Learned estimates of DFT results for real and hypothetical materials (not calculations).

| Compound | Symmetry | Functional | Highest electromechanical coupling k² in the thickness-shear mode [%] |
|---|---|---|---|
| C$_{3}$Ca$_{2}$O$_{9}$RbTl | Pm, no. 6 | ML-r2SCAN | 1.2 |
| As$_{4}$CaSn$_{2}$Zn | I$\bar{4}$, no. 82 | ML-r2SCAN+rVV10 and r2SCAN | 6.1 |
| I$_{21}$Nb$_{3}$Pa$_{6}$Pd$_{2}$Pt | P3$_{2}$, no. 145 | ML-r2SCAN+rVV10 and r2SCAN | 1.1 |
| MoS$_{24}$Sc$_{23}$Se$_{24}$ | P1, no. 1 | ML-r2SCAN | 1.4 |
| Ca$_{3}$O$_{9}$PtRu$_{2}$ | R3c, no. 161 | ML-r2SCAN | 2.6 |
| AsCs$_{3}$S$_{3}$ | P2$_{1}$3, no. 198 | ML-r2SCAN | 0.3 |
| Ag$_{2}$SSe$_{2}$Sn | Cmc2$_{1}$, no. 36 | ML-r2SCAN+rVV10 and r2SCAN | 2.4 |
| MgMn$_{3}$N$_{6}$ | R3, no. 146 | ML-r2SCAN+U and HSE06 | 1.0 |
| Ta2RuPtSn2 | I-42d | ML-r2SCAN | 3.4 |
| B$_{2}$CdO$_{6}$Zn$_{2}$ | P1, no. 1 | ML-r2SCAN | 10.7 |
| AlNOZn | Pmc2$_{1}$, no. 26 | ML-r2SCAN | 7.0 |
| O$_{9}$Rb$_{2}$Si$_{3}$Sr$_{2}$ | I2$_{1}$3, no. 199 | ML-r2SCAN | 0.1 |
| Ce(RbCN2)3 | P1 | ML-r2SCAN+U and HSE06 | 2.9 |
| GeN$_{4}$SnZn$_{2}$ | I$\bar{4}$, no. 82 | ML-r2SCAN | 2.1 |
| BeHgS$_{2}$ | I$\bar{4}$2d, no. 122 | ML-r2SCAN | 2.5 |
| DyNO$_{6}$TeZn$_{3}$ | P1, no. 1 | ML-r2SCAN | 7.8 |
| CuO$_{4}$V | P1, no. 1 | ML-r2SCAN and HSE06 | 8.6 |
| B$_{2}$KO$_{6}$Sb | Cc, no. 9 | ML-r2SCAN | 2.0 |
| B$_{14}$Br$_{2}$Li$_{10}$O$_{25}$ | F23, no. 196 | ML-r2SCAN | 0.3 |
| ordered Mg$_{0.5}$Cd$_{0.5}$S | Pmc2$_{1}$, no. 26 | ML-r2SCAN | 6.2 |
| Ca3SiS2F6 | C2 | ML-r2SCAN+U and HSE06 | 9.7 |
| CaGeHMnW$_{5}$ | P2$_{1}$2$_{1}$2$_{1}$, no. 19 | ML-r2SCAN+U and HSE06 | 1.0 |
| F$_{2}$In$_{2}$O$_{3}$Sn | P31m, no. 157 | ML-r2SCAN | 9.9 |
| AsLiNa$_{2}$O$_{4}$ | Pna2$_{1}$, no. 33 | ML-r2SCAN | 9.8 |
| B$_{2}$BaBi$_{2}$S$_{7}$ | R32, no. 155 | ML-r2SCAN+U and HSE06 | 3.3 |
| CuNa$_{3}$O$_{3}$S | R3c, no. 161 | ML-r2SCAN | 1.1 |
| InMgNO | Pmc2$_{1}$, no. 26 | ML-r2SCAN | 13.5 |
| BeCd$_{3}$Mg$_{2}$S$_{6}$ | Ama2, no. 40 | ML-r2SCAN | 3.5 |
| IrPtSn$_{2}$Ta$_{2}$ | I$\bar{4}$2d, no. 122 | ML-r2SCAN | 2.0 |
| AlMnSm3S7 | P63 | ML-r2SCAN and HSE06 | 9.5 |
| AlAsSe$_{3}$Te | P2$_{1}$3, no. 198 | ML-r2SCAN+rVV10 and r2SCAN | 0.6 |
| MgZnSe2 | P-4m2 | ML-r2SCAN | 1.2 |